This document contains no calculations or measurements, only machine-learned estimates of what each named method would give. Some random noise has been added.

We consider Ag at a site normally held by Si with Nb at an interstitial site as its nearest neighbour in orthorhombic Si2N2O, for which the ML-predicted HSE06 neutral-state binding energy is 8.7 eV.
For one Nb atom in an interstitial position trapped at the V_O defect in LaAlO3, the ML-predicted HSE06 neutral-pair binding energy (positive when the pair is more stable than its separate neutral parts) is about 2.5 eV.
Question: For substitutional Al on the Sc site and C at a site normally held by O side by side in bixbyite Sc2O3, what is the binding energy (cost of moving the two defects far apart, all species neutral) in ML-predicted HSE06? Answer: 0.1 eV.
With exchange and correlation described by ML-predicted HSE06, the binding energy (cost of moving the two defects far apart, all species neutral) for Cl at a site normally held by S and the Nb interstitial on neighbouring sites in bulk 2H-MoS2 is 0.3 eV.
The ML-predicted HSE06 value of the pair binding energy (neutral charge states, negative if unbound) for a complex of one Nb atom in an interstitial position and the vanadium-on-Sr substitution at nearest-neighbour separation in tetragonal SrTiO3 is 4.1 eV.
ML-predicted HSE06 predicts the neutral-pair binding energy (positive when the pair is more stable than its separate neutral parts) for the Sc_Sr substitutional defect and substitutional Mg on the Sr site on neighbouring sites in SrTiO3 to be 0.74 eV.
